Learned estimates of DFT results for possibly hypothetical materials (not simulated directly)

We ran ML-r2SCAN+rVV10 on Ge<sub>16</sub>H<sub>22</sub>N<sub>8</sub>InO<sub>10</sub> in P-1 and found that its average electron effective mass is 2.1 m_0.

We ran ML-DFT-r2SCAN on Ni<sub>5</sub>Ag<sub>3</sub> in P1 and found that its ΔH<sub>f</sub> is 0.2 eV/atom.